Estimates for ideal, clean interfaces

MgO (100) on NbRuSb (110) was studied in ML-estimated r2SCAN+rVV10, where its interfacial work of separation equals 0.9 J m-2. Within ML-estimated r2SCAN+rVV10, LaScO3 (001) on MgAl2O4 (110) is found to have an interfacial work of separation of 2.7 J m-2. YAg (111) on Al5C3N (0001) was studied in ML-estimated r2SCAN+rVV10 (remark: this method failed a lab check: work of separation), where its interfacial work of separation equals 1.4 J m-2. Within ML-estimated r2SCAN+rVV10, Bi2GeO5 (100) on BeSe (110) is found to have an interfacial work of separation of 1.2 J m-2. the CuAu (101)/Fe2P-structured Pd2Si (11−21) interface was studied in ML-estimated r2SCAN+rVV10 (remark: this method has passed no lab check, and failed one on pairs that react), where its interfacial work of separation equals 2.7 J m-2. LaRh (001) on VRh3 (100) was studied in ML-estimated r2SCAN+rVV10, where its interfacial work of separation equals 3.3 J m-2. RuSi (110) on IrSb3 (110) was studied in ML-estimated r2SCAN+rVV10, where its interfacial work of separation equals 2.3 J m-2. LaSe (100) on Ag (111) was studied in ML-estimated r2SCAN+rVV10, where its interfacial work of separation equals 1.3 J m-2.